Machine-learning estimates, not calculations

1. calcium tungstate (001) (I4₁/a) covered by molybdenum(110) (Im-3m): ML-r2SCAN+rVV10 (remark: this method failed a lab check: work of separation) separation work 1.54 J/m2
2. titanium aluminide (101)/Sr-terminated strontium hafnate (101): ML-r2SCAN+rVV10 (remark: this method failed a lab check: a work of adhesion's change between two substrates) ideal work of separation (W_sep) 1.1 J/m2
3. P63mc AlN(11-20) on I41/amd CaCrO4(101): ML-r2SCAN+rVV10 separation work 1.24 J/m2
4. P42/mnm Bi2MgO6(110) on I4/mmm Na2HgO2(001): ML-r2SCAN+rVV10 separation work 0.94 J/m2
5. ruthenium(0001)/lanthanum hexaboride (111): ML-r2SCAN+rVV10 (remark: this method has passed no lab check, and failed one on pairs that react) ideal work of separation (W_sep) 3.16 J/m2
6. platinum monogermanide (001) (Pnma) covered by zirconium(0001) (P6₃/mmc): ML-r2SCAN+rVV10 separation work 3.73 J/m2
7. tantalum carbide (100) (Fm-3m) covered by ruthenium dioxide (100) (P4₂/mnm): ML-r2SCAN+rVV10 separation work 2.25 J/m2
8. Cm InGa3N4(010) [wurtzite (11-20)] on R-3m NaN3(01-12): ML-r2SCAN+rVV10 separation work 0.61 J/m2